Machine-learning estimates, not calculations

With surrogate HSE06, we obtain for the P_O substitutional defect and interstitial Cu on neighbouring sites in monoclinic HfO2 a binding energy (positive if they attract) (P_O(+5) + Cu_i(+3) → P_O–Cu_i(+8)) of -1.21 eV.